Estimated by a model fitted to DFT

1. baddeleyite-type HfO2, vacancy of O next to interstitial Fe: ML-HSE06 binding energy (positive if they attract) (v_O(+2) + Fe_i(+4) → v_O–Fe_i(+6)) -1.48 eV